Machine-learning estimates for real and hypothetical materials (not calculations):

C4H5GdN2O7S (P21/c) / ML-r2SCAN+rVV10 / distance to the next conduction band of its spin 0.0 eV
Mn2GeO6 (P21212) / ML-r2SCAN+U / distance to the next conduction band of its spin 0.1 eV
BaGdCuSe2O (Cmcm) / ML-r2SCAN+rVV10 / distance to the next conduction band of its spin 0.3 eV
Sr8La3Mn3O21 (Cmc21) / ML-r²SCAN / distance to the next conduction band of its spin 0.0 eV
KRb3Na2CeUBr12 (P-1) / ML-r2SCAN+U+rVV10 / distance to the next conduction band of its spin 0.0 eV
CsTh2Cu3AsP2O12 (P1) / ML-r²SCAN / distance to the next conduction band of its spin 0.9 eV
Sc2Mo3O12 (C2/c) / ML-r²SCAN / distance to the next conduction band of its spin 0.0 eV
LaTaVO6 (P42nm) / ML-r2SCAN+U / distance to the next conduction band of its spin 0.0 eV
Y8Sc7MoO24 (P-1) / ML-r²SCAN / distance to the next conduction band of its spin 0.1 eV
K2NpNbO6 (Fm-3m) / ML-r²SCAN / distance to the next conduction band of its spin 0.0 eV
Gd2Hf2O7 (P21/c) / ML-r²SCAN / distance to the next conduction band of its spin 0.0 eV
Na3MnPt3S8 (R-3m) / ML-r²SCAN / distance to the next conduction band of its spin 0.3 eV
CsNp(PO4)2 (P-3) / ML-r²SCAN / distance to the next conduction band of its spin 0.1 eV
TlSrUAc6 (P-31c) / ML-r2SCAN+U / distance to the next conduction band of its spin 0.1 eV
MgInVS4 (Imma) / ML-r²SCAN / distance to the next conduction band of its spin 0.0 eV
CoAl2Br8 (C2/m) / ML-r2SCAN+U+rVV10 / distance to the next conduction band of its spin 0.5 eV